Estimates, from a fitted model

compound | ML-estimated enthalpy of formation from the elements [eV per atom]
HgTeS3 is -0.10
Cs2NaPdCl6 is -1.66
RbSr2SNF6 is -2.91
Ir0.87Mn0.13 is -0.09
CoPr2S4 is -1.82
BaSe2O5 is -1.67
Er1.4Al0.6O3 is -3.82
Co9.19Ta3.81 is -0.21
V2Cr3Si is -0.30
Co4In9Sc11 is -0.54
As2F6 (R-3c, #167) is -2.17
HfTiS4 (Pbcn) is -1.58
MnInPt5 is -0.45
BaTl3 is -0.35
PdSBr4 (P21/c) is -0.30
Mn3Ag2O7 is -1.46
Eu3Ga is -0.39
SbI2F3 is -1.44
GaAs0.99N0.01 is -0.40
Br3CdK is -1.48
Sr(HO)2 is -2.01
CsTm2I6Br is -1.71
RuH2SO5 is -1.20
In5Ge22 is 0.05